Machine-learning estimates, not calculations

formula	symmetry	case	method	result
m-zirconia	-	Si dopant on a Zr site neighboring a Mo dopant on a Zr site (Si_{Zr}–Mo_{Zr})	ML-predicted HSE06	binding energy for Mo_{Zr} (q = 0) + Si_{Zr} (q = 0) → (Mo_{Zr}-Si_{Zr}) (q = 0) (positive means attraction) 0.12 eV
monoclinic hafnium oxide	-	Mn interstitial neighboring the F interstitial (Mn_{i}–F_{i})	surrogate HSE06	binding energy for F_{i} (q = -1) + Mn_{i} (q = +2) → (F_{i}-Mn_{i}) (q = +1) (positive means attraction) 0.88 eV
4H-silicon carbide	P6_3mc	F interstitial neighboring an In dopant on a Si site (F_{i}–In_{Si})	estimated HSE06	binding energy for neutral pair from neutral constituents (positive means attraction) 2.24 eV
zinc-blende boron nitride	-	H interstitial neighboring a Sc dopant on a B site (H_{i}–Sc_{B})	ML-estimated HSE06	binding energy for EF = Ev + Eg/2 (positive means attraction) 1.18 eV
beta-gallium oxide	-	W dopant on a Ga site neighboring a Se dopant on an O site (W_{Ga}–Se_{O})	ML-HSE06	binding energy for n-type limit, EF = Ec (positive means attraction) 0.18 eV
molybdenite (molybdenum disulfide)	P6_3/mmc	H interstitial neighboring a Te dopant on a S site (H_{i}–Te_{S})	surrogate HSE06	binding energy for n-type limit, EF = Ec (positive means attraction) 0.08 eV
wurtzite GaN	P63mc	interstitial Mn next to interstitial vanadium (V, which isn't a vacancy)	ML-HSE06	binding energy for Mn_{i} (q = +2) + vanadium_{i} (q = +3) → (Mn_{i}-vanadium_{i}) (q = +5) (positive means attraction) -1.83 eV
α-quartz germanium dioxide	P3_121	S dopant on an O site neighboring an Al dopant on a Ge site (S_{O}–Al_{Ge})	ML-estimated HSE06	binding energy for Al_{Ge} (q = +1) + S_{O} (q = +2) + h⁺ → (Al_{Ge}-S_{O}) (q = +4) (positive means attraction) 3.17 eV